Estimates for ideal, clean interfaces

1. NiGe(101) on top of Rb2Se3(110): ML-predicted r2SCAN+rVV10 (remark: this method failed a lab check: work of separation) work of interfacial separation 0.95 J m⁻²
2. NiB(010) on top of Cu2O(110): ML-predicted r2SCAN+rVV10 (remark: this method failed a lab check: work of separation) work of interfacial separation 2.02 J m⁻²
3. V3B4(001) on top of Er(10-10): ML-predicted r2SCAN+rVV10 work of interfacial separation 3.52 J m⁻²
4. CoAl(110) on top of La2Si2O7(011): ML-predicted r2SCAN+rVV10 (remark: this method failed a lab check: work of separation) work of interfacial separation 0.76 J m⁻²
5. NiS(10-11) on top of LaNbO4(010): ML-predicted r2SCAN+rVV10 (remark: this method failed a lab check: work of separation) work of interfacial separation 0.42 J m⁻²
6. LaGaO3(110) on top of LaFeO3(110): ML-predicted r2SCAN+rVV10 work of interfacial separation 3.22 J m⁻²
7. ScB12(110) on top of Ti2AlC(0001): ML-predicted r2SCAN+rVV10 work of interfacial separation 5.61 J m⁻²
8. R-3c Al2O3(01-12) on P63/mmc CuAlO2(11-20): ML-predicted r2SCAN+rVV10 work of interfacial separation 1.34 J m⁻²